These calculated values have been blurred a little, so none is exact

polar orthorhombic HfO2, N_O-Ti_Hf pair / approximate HSE06 / ε(-3/-5) referenced to the valence band edge 5.77 eV
3C-SiC (space group F-43m), P_Si-V_Si complex / approximate HSE06 (remark: P_Si–v_Si can rearrange into a lower defect; v_Si can rearrange into a lower defect) / defect-pair binding energy for P_Si(+1) + v_Si(-1) → P_Si–v_Si(0) 0.35 eV